{"compound": "Ga2 Sb6 Sr5", "space_group": "Pnma", "system": "In-for-Sb substitution", "method": "ML-r2SCAN+rVV10 with HSE06 band edges", "remark": "further charges may be stable", "transition level ε(-1/0) measured down from the CBM [eV]": 0.4}
{"compound": "Be2GeSiAs4", "space_group": "I-4", "system": "Co on Ge's site", "method": "ML-r2SCAN with HSE06 band edges", "remark": "further charges may be stable", "transition level ε(-1/0) measured down from the CBM [eV]": 0.9}